Ag2BaNa2N2 (R-3m, No. 166) was studied in ML-r²SCAN+rVV10, where its formation enthalpy with spin-orbit coupling equals -0.2 eV atom⁻¹.